Surrogate-model predictions

According to ML-r2SCAN+rVV10, Pm-3m YMg(100)/Fd-3m PrMg2(100) has a work of separation per unit area of 1.88 J m⁻². According to ML-r2SCAN+rVV10, P-4m2 AlInP2(001) [zincblende (100)] on Fm-3m SrO(100) has a work of separation per unit area of 0.81 J m⁻². At the ML-r2SCAN+rVV10 level, Pm-3m ScPd3(110)/P4/nmm BiOCl(001) (remark: this method failed a lab check: work of separation) shows a work of separation per unit area of 0.81 J m⁻². At the ML-r2SCAN+rVV10 level, Fddd Ag2SeO4(001)/I4_1/amd CaCrO4(110) shows a work of separation per unit area of 1 J m⁻². At the ML-r2SCAN+rVV10 level, Pnma Ni2Ge(001) on P-6m2 ZrTe(10-10) shows a work of separation per unit area of 1.58 J m⁻². At the ML-r2SCAN+rVV10 level, P-3m1 PtSe2(0001)/P6_3/mmc Tc(0001) shows a work of separation per unit area of 1.91 J m⁻². At the ML-r2SCAN+rVV10 level, Fd-3m HfMo2(111)/Pmmn RuB2(100) shows a work of separation per unit area of 5.62 J m⁻². According to ML-r2SCAN+rVV10, Pnnm Zr2Se(100)/Im-3m Fe(111) has a work of separation per unit area of 2.72 J m⁻². At the ML-r2SCAN+rVV10 level, P4/mmm BaNb7O9(001)/P-6m2 TaN(10-10) shows a work of separation per unit area of 1.94 J m⁻². At the ML-r2SCAN+rVV10 level, C2 Ni5Ge3(110)/Pnma NiGe(001) shows a work of separation per unit area of 3.15 J m⁻². According to ML-r2SCAN+rVV10, Pm-3n Nb3Pt(110)/I-42d AgInTe2(110) (remark: this method failed a lab check: work of separation) has a work of separation per unit area of 2.42 J m⁻². At the ML-r2SCAN+rVV10 level, Fm-3m SrO(100) on I4/mmm Bi2O2Se(101) shows a work of separation per unit area of 0.55 J m⁻². According to ML-r2SCAN+rVV10, Fd-3m LiZn(110)/Fm-3m TbAs(100) has a work of separation per unit area of 1.44 J m⁻². At the ML-r2SCAN+rVV10 level, Fm-3m Al(110) on Fd-3m ZnGa2O4(100) (remark: this method failed a lab check: work of separation) shows a work of separation per unit area of 2.39 J m⁻². According to ML-r2SCAN+rVV10, I4/mmm ZrAl3(101)/Pm-3m CuAu3(100) has a work of separation per unit area of 3.38 J m⁻². According to ML-r2SCAN+rVV10, Pnma LaYO3(110)/Pbcn MgNb2O6(100) has a work of separation per unit area of 1.65 J m⁻². According to ML-r2SCAN+rVV10, P-31m PbSb2O6(10-12)/Pnna GeAsSe(001) has a work of separation per unit area of 0.4 J m⁻². According to ML-r2SCAN+rVV10, the interface between Ir(001) and β-silicon nitride-structured Si3N4(0001) (remark: this method failed its lab check) has an interface separation energy of 2.8 J m⁻². At the ML-r2SCAN+rVV10 level, Cmcm YBO3(100)/P2_1/m HfS3(001) shows a work of separation per unit area of 0.46 J m⁻². According to ML-r2SCAN+rVV10, the interface between Zr(0001) and Y2Si2O7(111) (remark: this method failed a lab check: a work of adhesion's change between two substrates) has an interface separation energy of 1.7 J m⁻². At the ML-r2SCAN+rVV10 level, the interface between CuAu(101) and C-terminated Ti3AlC(111) (remark: this method has passed no lab check, and failed one on pairs that react) shows an interface separation energy of 2.99 J m⁻². According to ML-r2SCAN+rVV10, R-3m LiPb(01-12)/P6_3mc ZnO(11-20) (remark: this method failed a lab check: work of separation) has a work of separation per unit area of 1.02 J m⁻². At the ML-r2SCAN+rVV10 level, Pm-3m MgPd(110)/I-42d CuInTe2(103) (remark: this method failed a lab check: work of separation) shows a work of separation per unit area of 1.38 J m⁻². According to ML-r2SCAN+rVV10, Pm-3m PrMg(110)/R-3m RbSmO2(10-14) (remark: this method failed a lab check: work of separation) has a work of separation per unit area of 0.9 J m⁻². According to ML-r2SCAN+rVV10, Pnma Sr3SiO(010)/P-42_1m BaS3(001) has a work of separation per unit area of 1.74 J m⁻². According to ML-r2SCAN+rVV10, R-3m RbSmS2(0001) on Fm-3m NaBr(100) has a work of separation per unit area of 0.17 J m⁻². At the ML-r2SCAN+rVV10 level, P2_1/m TiS3(001)/C2/c LaNbO4(110) shows a work of separation per unit area of 0.46 J m⁻². At the ML-r2SCAN+rVV10 level, Fm-3m HgPo(100) on Fd-3m Bi2Ru2O7(100) shows a work of separation per unit area of 1.07 J m⁻². According to ML-r2SCAN+rVV10, Fm-3m LaS(100)/P6_3/m Nb3Te4(10-10) has a work of separation per unit area of 1.11 J m⁻². At the ML-r2SCAN+rVV10 level, P-421c Pd4Se(110) on P-6m2 LiPd(10-10) shows a work of separation per unit area of 2.88 J m⁻². According to ML-r2SCAN+rVV10, Fm-3m Pb(110)/Im-3m Fe(111) has a work of separation per unit area of 2.64 J m⁻². According to ML-r2SCAN+rVV10, P6_3mc BeO(10-10)/Pnma SrCaGe(001) has a work of separation per unit area of 0.9 J m⁻².